Estimates, from a fitted model

ML-estimated band gap [eV]:
Rb₂BaNb₂Se₁₀.₉Te₀.₁ = 1.49
RuGe0.96Si0.04 = 0.18
TbFeSe₃ = 0.59
Ti₀.₈₅Co₀.₁₅TeAs = 0.17
CoSb₄O₇ = 2.44
Co5S4Cl2O12 (space group C2/c) = 3.50
Nd3InCuSe7 = 1.73
Rb₂As₂S₆ = 2.38
Lu₀.₂La₀.₈VO₄ (space group I4₁/amd) = 3.51
Sr₂Zr₂GeO₈ = 5.05
LiSe2O4 = 4.31
CaZrS2.53O0.47 = 2.40
Be₃Al₂Ge₆O₁₈ = 6.54
KIn₃S₅ = 2.41
RbAs₀.₉H₀.₆ = 1.51
Ba3Co2O6 = 1.04
PrFeO₂ = 1.39
Rb₂AuAs₇ = 1.34
K₃Cd₂Cl₇ = 5.03
Na₀.₂₅K₀.₇₅N₃ = 5.22
AlCoSe₃ = 1.11
B3AsO6 = 5.50
RhAsS = 1.32
Ca5Sn3SeS7 = 2.00
Na₃V₆O₁₃ = 0.54
Pb₂.₄Sn₀.₆O₄ = 2.54
SnSe₃Sb = 0.91
KSmCdTe₃ = 1.76
LaNO₄ = 4.72
CsCaSm₂I₃Br₆ = 3.94
CsErHgSe₃ = 2.47
Na0.99Ag0.01F = 8.98